- tetragonal MgCoRh2C (112) (P4/mmm, no. 123): ML-r2SCAN surface formation energy 1.99 J m⁻²
- Ni3PtCs4 (P4/mmm): ML-r2SCAN Drude plasma frequency calculated with r2SCAN 2.03 eV
- orthorhombic Mg2NbNiIrPd9 (Cmmm, no. 65): ML-r2SCAN formation energy per atom -0.36 eV/atom
- monoclinic LiNdYTaO6 (Pc, no. 7): ML-r2SCAN (remark: 4f levels left out) estimated energy band gap 4.83 eV